AuIr electrode on Al$_{2}$O$_{3}$ / ML-DFT (r2SCAN) (remark: a learned potential made the glass; this method failed a lab check) / effective work function 4.96 eV